Estimates for ideal, clean interfaces

Compound & Functional & Remark & Result \\
\hline
KInTe$_{2}$(110) deposited on CuBS$_{2}$(110) & ML-estimated r2SCAN+rVV10 & - & work per unit area to separate the interface into two free surfaces 0.35 J m-2 \\
P63mc CdSe(10-10) on I4/mmm Dy2O2Te(101) & ML-estimated r2SCAN+rVV10 & - & work per unit area to separate the interface into two free surfaces 0.59 J m-2 \\
Ti(0001) on RuO2(100) (rutile structure) & ML-estimated r2SCAN+rVV10 & this method has passed no lab check, and failed one on pairs that react & reversible work per unit area to separate the interface into two free surfaces 7.75 J m-2 \\
GaBO$_{3}$(10-14) deposited on RbLuSe$_{2}$(10-14) & ML-estimated r2SCAN+rVV10 & - & work per unit area to separate the interface into two free surfaces 0.59 J m-2 \\
Ni(110) deposited on cubic CdSe(100) & ML-estimated r2SCAN+rVV10 & this method failed a lab check: work of separation & work per unit area to separate the interface into two free surfaces 1.77 J m-2 \\
PtCoO$_{2}$(01-12) deposited on TbPO$_{4}$(100) & ML-estimated r2SCAN+rVV10 & this method failed a lab check: work of separation & work per unit area to separate the interface into two free surfaces 1.21 J m-2 \\
CaAgAs(0001) deposited on HfS$_{2}$(0001) & ML-estimated r2SCAN+rVV10 & - & work per unit area to separate the interface into two free surfaces 0.71 J m-2 \\
IrSi(101) deposited on NaF(100) & ML-estimated r2SCAN+rVV10 & this method failed a lab check: work of separation & work per unit area to separate the interface into two free surfaces 0.52 J m-2 \\